Predictions of a model fitted to DFT for materials that may not exist.

monoclinic Ba4AsTe [#10] was studied in ML-r2SCAN+rVV10, where its reflectance (λ = 550 nm) equals 21 %.